Estimated by a model fitted to DFT

| Crystal | Symmetry | System | Method | Result |
|---|---|---|---|---|
| monoclinic ZrO2 | P21/c | B on the Zr site next to a Sc_Zr substitution | ML-predicted HSE06 | binding energy (positive if they attract) (Fermi level at mid-gap) 0.01 eV |
| w-AlN | - | K at a site normally held by Al paired with an interstitial N atom at nearest-neighbour distance | ML-estimated HSE06 | binding energy (attraction positive) for K_Al(+1) + N_i(+1) → K_Al–N_i(+2) 2.3 eV |
| diamond cubic Si | Fd-3m | Be on Si's site next to interstitial vanadium (V, which isn't a vacancy) | surrogate HSE06 | association energy (energy cost of separating the pair) for neutral defects 3.44 eV |
| HfO2 | Pca21 | substitutional Ta on the Hf sublattice beside K replacing a Hf atom | ML-predicted HSE06 | pair binding energy at total charge -6 -0.89 eV |
| wurtzite GaN | - | nearest-neighbour configuration of the Sr-on-Ga substitution and Li at a site normally held by Ga | surrogate HSE06 | neutral complex dissociation energy 1.83 eV |
| 3C-SiC | F-43m | first-neighbour pair formed by substitutional In on the Si site and a single Lu atom replacing Si | ML-estimated HSE06 | binding energy (positive if they attract) (In_Si(0) + Lu_Si(0) → In_Si–Lu_Si(0)) 0.27 eV |
| β-Ga2O3 | - | Mo on Ga's site next to Ta on Ga's site | ML-HSE06 | binding energy (positive if they attract) (Fermi level at mid-gap) -0.59 eV |
| alpha-Al2O3 | R-3c | As_Al substitution next to Ge on the Al site | ML-predicted HSE06 | binding energy (positive if they attract) (between neutral defects) 0.5 eV |
| low quartz (SiO2) | - | Mg on Si's site next to Sc on Si's site | ML-predicted HSE06 | pair binding energy (Mg_Si(-2) + Sc_Si(-1) → Mg_Si–Sc_Si(-3)) -1.95 eV |
| bixbyite In2O3 | - | Se on O's site next to Zn on In's site | ML-predicted HSE06 | binding energy evaluated at mid-gap 1.79 eV |